Estimated by a model fitted to DFT

HfO2 (space group Pca21), P on Hf's site next to interstitial Cu
functional: ML-predicted HSE06
remark: shallow levels aren't counted
(-2/-3) level relative to the valence band maximum: 5.39 eV